Approximate values from a learned model for real and hypothetical materials (not calculations).

Calculations on the (100) surface of Ta2Rh2GaSb (I-4) (from the bulk band edges) with ML-r²SCAN yield an ionization potential of 4.74 eV. With an ML model of the study of adsorption in HSE06 (starting from r²SCAN's structures), we obtain for the (100) surface of ZrGe2O6 (Pbcn) an adsorption energy of HCOO by HSE06 of 0.22 eV. With ML-HSE06+SOC, we obtain for In0.5625Al0.25Ga0.1875As/MgSe, pseudomorphic on InP(001) (remark: this method failed a lab check) a hole barrier from the first layer into the second of 1.75 eV. With ML-r²SCAN with HSE06 band edges, we obtain for TaPt3 in contact with GaAs (100) (remark: this method failed a lab check) an electron barrier of 0.65 eV. With ML-r²SCANh, we obtain for ordered Hg0.4Zn0.6Te (C2, no. 5) (remark: without LO-TO splitting) a highest zone-center phonon of 182 cm-1. With ML-HSE06, we obtain for Cd4Te3I2 (I-4m2, no. 119) an estimated band gap of 2.02 eV. With ML-r²SCAN+rVV10 with HSE06 band edges, we obtain for the monolayer GaS/Sn (100) interface (remark: this method failed a lab check) an electron barrier of 0.67 eV. Calculations on ThIrZnSi2 (I-4m2, no. 119) with ML-r²SCAN yield a plasma frequency of 3.64 eV. Calculations on Ga0.5625In0.4375As/Ga0.5In0.5As, pseudomorphic on GaAs(110) with ML-HSE06+SOC (remark: this method failed a lab check) yield an electron barrier from the first layer into the second of -0.01 eV. Calculations on Mn5Si2B (I4/mcm, no. 140) with ML-r²SCAN yield a formation energy of -0.29 eV/atom. With ML-r²SCAN+rVV10, we obtain for Be (0001) deposited on Ta-terminated TaN (0001) (ε-TaN type) (remark: this method failed a lab check) a work of separation of 5.15 J/m². Calculations on Na4Mn3TiSe8 (R-3m, no. 166) with ML-r²SCAN yield an estimated band gap of 0.00 eV.